| Crystal | Symmetry | Functional | Estimated band gap E_g [eV] |
|---|---|---|---|
| trigonal MgPtF₆ | P3̄m1 | ML-r2SCAN+rVV10 | 2.90 |